Q: What does an ML model of a dielectric-dependent hybrid with spin–orbit coupling give for the β-AlGa0.75In0.25O3/β-Al1.25In0.5Ga0.25O3 interface, pseudomorphic on β-AlGaO3(010) (remark: this method failed a lab check)?
A: The valence band offset Ev(first layer) − Ev(second layer) is 0.04 eV.

Task: estimate the ML-DFT-r2SCAN result for Eu2SiRu3Ge4 (space group P-4m2, No. 115).
Answer: predicted band gap 0.00 eV

Q: What does ML-r²SCAN+rVV10 with HSE06 band edges give for the Cu3Au(110)/KPrS2(0001) interface (remark: this method failed a lab check; 4f levels left out)?
A: The electron injection barrier is 2.45 eV.

Task: estimate the ML-DFT-r2SCAN result for Mg3Lu2O6 (space group Pnma, No. 62).
Answer: bulk modulus B 145 GPa